# Predictions of a model fitted to DFT (not calculations)

We ran ML-r2SCAN meta-GGA on melt-quenched amorphous 54ZnO–27SiO2–19TiO2 (mol%) (remark: a learned potential made the glass) and found that its static dielectric constant is 12.
When Fm-3m MgO(100) on Fm-3m BaSe(100), fit 2 is calculated with ML-r²SCAN+rVV10 (remark: this method failed a lab check), the work of separation is 0.4 J/m².
We ran ML-r²SCAN on a learned potential's paths on Au vacancy hopping in tetragonal Au5Sr2La (space group I4/mmm, no. 139) (path: the easiest) and found that its migration barrier is 0.7 eV.
We ran ML-r2SCAN meta-GGA on the (10-11) surface of MoRhSi (space group P-62m) and found that its surface energy is 2.4 J/m².
When a tetragonal Sn2Cu2Sr(1 1 2) slab (space group P4/nmm, no. 129) is calculated with ML-r2SCAN meta-GGA, the surface energy is 0.8 J/m².
When monoclinic V2Te9 (space group C2/c, no. 15) is calculated with ML-r²SCAN+rVV10, the estimated band gap is 0.5 eV.
We ran an ML model of the study of adsorption in HSE06+D4 (starting from r²SCAN's structures) on a tetragonal Sc4SbTe3(0 0 1) slab (space group I4/mmm, no. 139) and found that its adsorption energy of O by HSE06+D4 is -0.8 eV.
We ran ML-HSE06 + spin-orbit coupling on the AlxGa1−xP (x = 0.5625)–In0.4375Ga0.5625As0.25P0.75 heterointerface, (110) orientation, at the in-plane lattice constant of AlAs0.6875Sb0.3125 (remark: this method failed a lab check) and found that its hole barrier from the first layer into the second is -0.2 eV.